MgBeSe2 in #122; ML-r2SCAN; refractive index: 2.23
BaZrCoPd in #99; ML-r2SCAN; color coordinate L*: 75.3
Fe7Ga2Mg in #38; ML-r2SCAN; lowest volume plasmon energy Ep: 16.5 eV
Si2PdB2 in #139; ML-r2SCAN; ε2 at 2 eV excluding the intraband (Drude) term: 17.4
C12H16Cl2CuMo4O2 in P-1; ML-r2SCAN+rVV10; VB1–VB2 splitting in the spin channel of the VBM: 0.125 eV
Ca2CrCoTe2S4 in #2; ML-r2SCAN+U and HSE06; linear birefringence: 0.791
Y3Cu2In9 in Immm; ML-r2SCAN (remark: probably metallic, and in good metals electrons carry most of the heat); κ_min: 0.530 W/m·K
MgLa2Fe2O7 in #107; ML-r2SCAN+U and HSE06; elastic tensor component C13: 115 GPa
CuAu(101) on Ta-ended TaN(0001) (ε-TaN structure); ML-r2SCAN+rVV10 (remark: this method failed a lab check); contact angle θ: 0 °
InBBe4 in #216; ML-r2SCAN; ε2 at 0.75 eV excluding the intraband (Drude) term: 32.4
HfNb(PO4)3 in C2/c, at 300 K; ML-r2SCAN; percent 4-phonon contribution to τ⁻¹ of heat-carrying phonons: 30.9
Sc6Fe5Zn in #38; ML-r2SCAN; magnetisation μ0M: 0.439 T